Estimated by a model fitted to DFT

* rhombohedral ZnSnF6(11-20)/foordite SnNb2O6(001) interface: ML-r²SCAN+rVV10 work of separation W_sep 0.8 J/m2